None of the values below was calculated or measured; each is a machine-learned estimate of what the named method would yield. Some random noise has been added.

Based on ML-predicted HSE, the binding energy (positive if they attract) (between neutral defects) for the Cr_Si–Zr_i complex in diamond cubic Si (Fd-3m) is estimated at about 2.04 eV.
Checked the ML-predicted r²SCAN interfacial segregation energy (energy at the preferred interface site, taking the semiconductor interior as zero) for a single Ag interstitial where Rh (fcc) meets Ge(110) (remark: an idealized interface) and got -2.3 eV.
Here the relaxed work of adhesion for the interface between Ti(0001) and rock salt-type ScN(001) containing 4.0e14 F atoms per square centimetre (remark: not checked against measurements) is given by ML-predicted r²SCAN as 2.3 J m⁻².
Applied to the hydrogen-sulfur pair ($\mathrm{H_{i}}$–$\mathrm{S_{i}}$) in hexagonal lanthanum oxide (P$\bar{3}$m1), ML-predicted HSE gives the association energy for neutral defects (positive = bound) as 3.25 eV.
The short answer is that the ML-predicted r²SCAN energy of segregation (dopant at the optimal interface site minus dopant in the semiconductor) for a single Ni interstitial in the interfacial region of Rh2Si/Si(110) (remark: an idealized interface) is -1.6 eV.
Based on ML-predicted r2SCAN+rVV10, the relaxed interfacial work of separation for Ag(111) on Si-terminated A15-type V3Si(111) with 11.5 C atoms per square nanometre between them (remark: this method has passed no lab check, and failed one on pairs that react) is estimated at about 1.40 J m⁻².
In ML-predicted HSE, the pair binding energy for neutral pair from neutral constituents (energy released on pairing) associated with interstitial H next to interstitial Ni in wurtzite AlN (P63mc) is 1.99 eV.
Result for a C–Cr defect pair (CO–CrTi) in anatase titanium dioxide (I4₁/amd), ML-predicted HSE level, pairing energy (energy cost of separating the pair) for neutral defects: about 2.23 eV.
ML-predicted r²SCAN | Pb(001) in contact with Sn-terminated 211 MAX-type Zr2SnC(0001) across an interface containing C at a dose of 2.9e14 cm^-2 (remark: not checked against measurements) | separation energy per unit area (after relaxation, impurity kept on the side that minimizes the energy) | about 0.2 J m⁻²
We report the ML-predicted HSE binding energy (neutral defects, energy released on pairing) for the fluorine–sulfur complex (F_Si–S_Ge) in zinc-blende SiGe (F4̄3m, alloy in an ordered configuration) as 2.06 eV.
The ML-predicted HSE data give the pairing energy for neutral defects (energy cost of separating the pair) for a H–N defect pair (H(S)–N(i)) in zinc-blende ZnS (F-43m) as 3.7 eV.
For reference, the ML-predicted HSE binding energy E$_{b}$ (neutral defects, isolated defects minus complex) for the Br$_{Si}$–Sc$_{Si}$ pair in diamond cubic silicon (Fd-3m, #227) is 2.9 eV.
The ML-predicted r2SCAN+rVV10 data give the relaxed film-substrate work of separation for the Sb(0001)-on-TiO2(110) (rutile type) interface carrying 1.50 ML of Al (remark: this method failed a lab check: a work of adhesion's change between two substrates) as 0.9 J m⁻².
The ML-predicted r²SCAN number for the work of separation (relaxed, with the impurity staying on whichever surface gives the lower energy) of Ag(111) in contact with Al-terminated 211 MAX-type Ti2AlC(0001) across an interface containing Cl at a coverage of 0.44 ML (remark: not checked against measurements) is about 0.3 J m⁻².
For the binding energy (positive if they attract) (between neutral defects) of S on Si's site next to Sn on Si's site in diamond cubic Si (Fd-3m), ML-predicted HSE yields 1.1 eV.
For a system consisting of a layer of Ag(001) on a substrate of Al-terminated 211 MAX-type Ti2AlC(0001) with Cl at 10.3 atoms per nm² sandwiched between them (remark: not checked against measurements), the ML-predicted r²SCAN work of separation (relaxed, with the impurity staying on whichever surface gives the lower energy) is about 0.2 J m⁻².
